ML-r2SCAN+rVV10 gives amorphous In51Zn42Pb7 oxide (remark: a learned potential made the glass) a Young's modulus of 93 GPa.

ML-r²SCAN predicts that Bi₄Co₆O₁₉ (21̄1̄3) (space group R3) has an energy of hydrogen adsorption with the regularized-restored SCAN (r²SCAN) functional of -2.6 eV.